Cs₂TiTe₃ (space group C2/m) was studied in ML-HSE, where its electronic permittivity equals 5.43. the SrZrO₃/BiAl₀.₅Y₀.₅O₃ heterojunction, (001) orientation, at the in-plane lattice constant of SrSnO₃ was studied in an ML model of a dielectric-dependent hybrid + SOC (remark: this method failed a lab check), where its electron barrier from the first layer into the second equals -1.41 eV. Zn₂SiSe₃(010) surface (space group Cmc2₁) (from the bulk band edges) was studied in ML-HSE, where its ionization energy equals 5.73 eV. Within ML-r2SCAN+rVV10, AlPo (space group P6₃/mmc) is found to have a mean lattice thermal conductivity with one isotope of each element at 300 K by the Boltzmann equation in r2SCAN of 13.5 W/(m K). Within ML-r2SCAN with hybrid band edges, amorphous AlHoO3 on 4H-SiC (remark: a learned potential made the glass; this method failed a lab check; 4f levels left out) is found to have an electron barrier of 0.66 eV. a Sr₃Pd gate on ZrO₂ was studied in ML-r²SCAN (remark: a learned potential made the glass), where its unrelaxed work of separation equals 2.66 J/m². Within ML-r²SCAN, Sr₂Cu₂Mg (space group C2/c) is found to have a bulk modulus of 33.4 GPa. Within ML-r2SCAN+rVV10, monolayer ZrNCl on CoSi2(111) is found to have a unrelaxed work of separation of 0.27 J/m².